{"formula": "CsH", "sg": "Pm-3m", "xc": "ML-r²SCAN", "r2SCAN electronic dielectric constant": 3.12}
{"formula": "Ir6Th2Y5", "sg": "#139", "xc": "ML-r²SCAN", "predicted bandgap [eV]": 0.00}